Estimates from a network trained on simulations for materials that may not exist (not simulated directly)

ML-r2SCAN+rVV10 gives a rhombohedral diyttrium carbide (0001)/orthorhombic indium monosulfide (010) stack (remark: this method failed a lab check) a work of separation W$_{sep}$ of 2.9 J/m^2. ML-r2SCAN+rVV10 gives I-4 ZnAl2Se4(100) on Fm-3m Rb2Te(110) (remark: this method failed a lab check) a work of separation W$_{sep}$ of 0.3 J/m^2.